Estimates for ideal, clean interfaces

| Crystal | Method | Remark | Work of separation per unit area [J/m^2] |
|---|---|---|---|
| Hf₂Si(001)/ErAs(100) | ML-estimated r²SCAN+rVV10 | - | 2.6 |
| ScB₁₂(100)/Bi₂GeO₅(100) | ML-estimated r²SCAN+rVV10 | this method failed a lab check: work of separation | 2.5 |
| TmMg(110)/SrPd₂(110) | ML-estimated r²SCAN+rVV10 | - | 2.9 |
| P6/mmm YSi2(11-20) on Fm-3m NiSi2(110) | ML-estimated r²SCAN+rVV10 | - | 1.5 |
| Pt₃Ge(112)/HfGeTe₄(010) | ML-estimated r²SCAN+rVV10 | this method failed a lab check: work of separation | 0.9 |
| Ac(111)/LuPO₄(100) | ML-estimated r²SCAN+rVV10 | this method failed a lab check: work of separation | 1 |
| CrB₄(001)/Pd(111) | ML-estimated r²SCAN+rVV10 | - | 4.5 |
| R-3c LaCuO3(11-20) on Fddd Sc2Se3(001) | ML-estimated r²SCAN+rVV10 | this method failed a lab check: work of separation | 1.7 |